{"formula": "tetragonal HfO6Sn2", "sg": "No. 136", "case": "neutral oxygen vacancy defect, O-rich conditions", "xc": "ML-DFT-HSE06", "energy of formation [eV]": 4.68}
{"formula": "rhombohedral CoGa2O6Pt", "sg": "No. 146", "case": "neutral oxygen vacancy defect, O-rich conditions", "xc": "ML-r2SCAN+U", "energy of formation [eV]": 3.37}
{"formula": "monoclinic Ge3O16Zr5", "sg": "No. 5", "case": "neutral germanium vacancy defect, Ge-rich conditions", "xc": "ML-DFT-r2SCAN", "energy of formation [eV]": 9.19}
{"formula": "tetragonal Cu2GeTe4Zn", "sg": "No. 121", "case": "neutral tellurium vacancy defect, Te-rich conditions", "xc": "ML-r2SCAN+rVV10", "energy of formation [eV]": 2.10}
{"formula": "BaGd4Ni6P2O18", "sg": "P-1", "case": "neutral O vacancy, O-rich", "xc": "ML-DFT-r2SCAN", "energy of formation [eV]": 4.57}
{"formula": "trigonal CGaTa", "sg": "No. 156", "case": "neutral gallium vacancy defect, Ga-rich conditions", "xc": "ML-DFT-r2SCAN", "energy of formation [eV]": 1.13}
{"formula": "Ag2PbZnO4", "sg": "P-31m", "case": "neutral Ag vacancy, Ag-rich", "xc": "ML-r2SCAN+rVV10", "energy of formation [eV]": 1.30}
{"formula": "orthorhombic Ba2BiInO5", "sg": "No. 36", "case": "neutral indium vacancy defect, In-rich conditions", "xc": "ML-r2SCAN+rVV10", "energy of formation [eV]": 5.54}
{"formula": "tetragonal In2KPb2Pt4Rb", "sg": "No. 121", "case": "neutral indium vacancy defect, In-rich conditions", "xc": "ML-DFT-r2SCAN", "energy of formation [eV]": 2.17}
{"formula": "orthorhombic As4La3Rh4", "sg": "No. 71", "case": "neutral lanthanum vacancy defect, La-rich conditions", "xc": "ML-DFT-r2SCAN", "energy of formation [eV]": 4.56}
{"formula": "Ba4SeSO10", "sg": "P2/m", "case": "neutral O vacancy, O-rich", "xc": "ML-DFT-r2SCAN", "energy of formation [eV]": 1.17}
{"formula": "rhombohedral Ag2La2NiO4", "sg": "No. 166", "case": "neutral oxygen vacancy defect, O-rich conditions", "xc": "ML-DFT-r2SCAN", "energy of formation [eV]": 4.13}